Estimates, from a fitted model

# ML-estimated resistivity [μΩ cm]; ML-estimated energy of formation [eV atom⁻¹]; ML-estimated Debye θ [kelvin]
YbRh2In: 18 -0.69 250
Sr3Ca9ReSi6Ge: 200 -0.53 310
V2NB2: 28 -1.0 940
DyTb: 110 -0.06 170
Lu5Si4: 90 -0.8 310
MnFe: 51 -0.03 450
YMn4Hg: 120 -0.16 300
Ba3KN: 180 -0.38 96
RbTa: 60 0.31 110
Co2Sb: 79 -0.06 330
BaMg9Fe2: 90 0.00 310
Al8Rh2S: 90 -0.63 430
hexagonal Pd(S2Rh3)2 [#187]: 120 -0.41 320
FeCuSi: 90 -0.18 450
Nd4Co3Cu10: 52 -0.15 250
Pd2W7: 34 0.06 320
FeW4: 55 0.08 350
TaFeMo6: 69 -0.05 420
PrB2Rh2N: 80 -0.8 380
PrSnPd5 [R-3]: 31 -0.71 260
SnPd2Pt4: 34 -0.29 240
Dy3Cu4Pb4: 37 -0.39 230
ordered Zr0.5Ti0.5Ta0.5Nb0.5C2: 54 -0.9 700
NiPd3Si [P4mm]: 26 -0.46 310
Co10ZnP3: 170 -0.36 410
Ca(SnPd)2: 30 -0.76 210
orthorhombic PrGa4Al [#55]: 42 -0.47 320
LiNiP: 54 -0.68 410
Ce3In0.5Fe0.5O0.87: 170 -1.3 200
Ge0.67Sn0.33: 37 0.02 290
Al4SiGe2Sb: 42 -0.13 330
Pd2SiY: 100 -1.0 280